Machine-learning estimates, not calculations

## bixbyite In2O3 in Ia-3, Ca in place of one In atom next to Mo in place of one In atom
surrogate HSE06 results
stabilization energy of the pair in Ca_In(-1) + Mo_In(+2) → Ca_In–Mo_In(+1): 0.97 eV

## 4H-SiC in P63mc, nearest-neighbor pair of phosphorus replacing a carbon atom and lutetium at a carbon site
estimated HSE06 results
binding energy with pair and constituents neutral: 1.51 eV

## beta-Ga2O3 in C2/m, Si substituting for Ga next to a Cl_i interstitial
surrogate HSE06 results
binding energy (positive if they attract) (Si_Ga(+1) + Cl_i(0) → Si_Ga–Cl_i(+1)): 0.01 eV

## monoclinic HfO2, As in place of one Hf atom next to substitutional Ti on the Hf sublattice
ML-estimated HSE06 results
binding energy (positive if they attract) (As_Hf(+1) + Ti_Hf(+1) → As_Hf–Ti_Hf(+2)): 0.25 eV

## molybdenite (MoS2) in P63/mmc, rhenium replacing a molybdenum atom beside a gallium atom occupying a molybdenum site
ML-estimated HSE06 results
energy gain upon Ga_Mo(-2) + Re_Mo(0) → Ga_Mo–Re_Mo(-2): 1 eV

## zinc-blende ZnSe, Be substituting for Zn paired with one Fe atom in an interstitial position at nearest-neighbour distance
ML-predicted HSE06 results
binding energy (positive if they attract) (Be_Zn(0) + Fe_i(0) → Be_Zn–Fe_i(0)): 0.18 eV

## zircon, ZrSiO4, substitutional Lu on the Si site and Mg at a site normally held by Si side by side
ML-predicted HSE06 results
binding energy (positive if they attract) (Lu_Si(0) + Mg_Si(+1) → Lu_Si–Mg_Si(+1)): 1 eV

## α-Al2O3, Be substituting for Al adjacent to a single Mn atom replacing Al
estimated HSE06 results
binding energy (positive if they attract) (Be_Al(-1) + Mn_Al(-1) → Be_Al–Mn_Al(-2)): -0.37 eV

## rutile GeO2, nearest-neighbour configuration of the Na-on-Ge substitution and one Y atom in place of a host Ge atom
ML-HSE06 results
pair binding energy at total charge -2: 0.45 eV

## wurtzite ZnO, Cl on O's site next to Sb on Zn's site
estimated HSE06 results
Fermi-level-dependent binding energy at mid-gap: -1.45 eV

## α-quartz SiO2 in P3221, S_O-Fe_i pair
ML-predicted HSE06 results
binding energy for all-neutral constituents: 0.33 eV

## alpha-SnO in P4/nmm, P on Sn's site next to Ti on Sn's site
estimated HSE06 results
binding energy (positive if they attract) (between neutral defects): 0.1 eV

## diamond cubic Si, one Na atom in an interstitial position immediately neighbouring an interstitial Ni atom
surrogate HSE06 results
binding energy (attraction positive) for Na_i(+1) + Ni_i(0) → Na_i–Ni_i(+1): 0.06 eV

## fluorite CaF2, Be on the Ca sublattice immediately neighbouring Cl substituting for F
ML-HSE06 results
energy lowering upon pairing, Be_Ca(0) + Cl_F(0) → Be_Ca–Cl_F(0): 1.34 eV

## Hf0.5Zr0.5O2 in hafnia's polar orthorhombic form, with Hf and Zr in alternate (001) planes, Al on the Zr sublattice immediately neighbouring the V_Zr defect
ML-predicted HSE06 results
binding energy (attraction positive) for Al_Zr(-1) + v_Zr(-2) → Al_Zr–v_Zr(-3): 0.64 eV

## zinc-blende CdTe, Si_Cd-Cd_i pair
ML-predicted HSE06 results
Fermi-level-dependent binding energy at the valence band's top: -1.05 eV

## hexagonal La2O3 in P-3m1, Zn at a La site next to an O vacancy
ML-predicted HSE06 results
fixed-charge binding energy for Zn_La(-1) + v_O(+1) → Zn_La–v_O(0): 0.63 eV

## zinc-blende InP, As on In's site next to Ga on In's site
ML-estimated HSE06 results
binding energy evaluated at the conduction band's bottom: 0.05 eV

## rutile SnO2, extra, interstitial lithium atom beside a potassium atom occupying a tin site
ML-estimated HSE06 results
binding energy with the Fermi level at the conduction band's bottom: 1.67 eV

## HfSiO4 in I41/amd, Ga in place of one O atom paired with substitutional Sc on the Hf sublattice
surrogate HSE06 results
energy lowering upon pairing, Ga_O(-3) + Sc_Hf(-1) → Ga_O–Sc_Hf(-4): -0.95 eV

## zinc-blende GaAs, Li_i interstitial beside substitutional Se on the As sublattice
ML-predicted HSE06 results
complex binding energy with E_F at mid-gap: -0.42 eV

## cuprite Cu2O, nearest-neighbor pair of W replacing a Cu atom and K replacing a Cu atom
ML-HSE06 results
stabilization energy of the pair in K_Cu(0) + W_Cu(-1) → K_Cu–W_Cu(-1): -0.01 eV

## cubic BN, As_N-Li_i complex
estimated HSE06 results
binding energy associated with As_N(+1) + Li_i(+1) → As_N–Li_i(+2): -0.39 eV

## wurtzite GaN, niobium atom occupying a gallium site paired with scandium in place of one gallium atom
ML-estimated HSE06 results
pair binding energy for a Fermi level at the valence band's top: 0.2 eV

## w-AlN, C atom occupying a N site beside an As atom occupying a N site
ML-predicted HSE06 results
energy lowering upon pairing, As_N(+1) + C_N(+1) → As_N–C_N(+2): 1.78 eV

## diamond, In_C-Co_i complex
surrogate HSE06 results
binding energy when E_F lies at the conduction band's bottom: 0.43 eV

## cubic BAs in F-43m, complex of F replacing an As atom and a Ga atom occupying a B site
ML-HSE06 results
binding energy when E_F lies at the valence band's top: 0.92 eV

## InGaZnO4 in P2/m, Ca_Ga-V_Zn complex, an ordered alloy
surrogate HSE06 results
binding energy (attraction positive) for Ca_Ga(-1) + v_Zn(-1) → Ca_Ga–v_Zn(-2): 0.11 eV

## bulk 2H-WS2, Be_W-P_W complex
ML-predicted HSE06 results
binding energy for E_F pinned at the valence band's top: 0.5 eV

## fluorite CeO2, tungsten on the cerium site beside silicon in place of one cerium atom
ML-HSE06 results
binding energy for all-neutral constituents: 0.32 eV

## rhombohedral LaAlO3, complex of a Sr_La substitution and Ti replacing a La atom
ML-estimated HSE06 results
binding energy of the pair in charge state 0: 0.27 eV

## zinc-blende AlAs, nearest-neighbour pair of an extra Cu atom between lattice sites and an interstitial O atom
surrogate HSE06 results
binding energy (positive if they attract) (Cu_i(+1) + O_i(0) → Cu_i–O_i(+1)): 0.26 eV